# Values estimated by a neural network for materials that may not exist

When Hf2Zr2GaSb (#107) is calculated with ML-r2SCAN, the V/N is 21.1 Å3/atom. When NaAlSiO4 (#11) is calculated with ML-r2SCAN, the V/N is 11.2 Å3/atom. We ran ML-r2SCAN on SrNiZn3 (#221) and found that its V/N is 19.7 Å3/atom. We ran ML-r²SCAN+rVV10 on Li3Lu3Br4Cl8 (#25) and found that its V/N is 26.8 Å3/atom. When Co3Pd (#47) is calculated with ML-r2SCAN, the V/N is 12.0 Å3/atom. We ran ML-r2SCAN on Sr3Pt2Ga3 (#63) and found that its V/N is 25.0 Å3/atom. When C6H2O2N4Se9S2 (#5) is calculated with ML-HSE06+D3, the V/N is 19.2 Å3/atom. We ran ML-r²SCAN+rVV10 on KLi2Br3 (#59) and found that its V/N is 26.2 Å3/atom.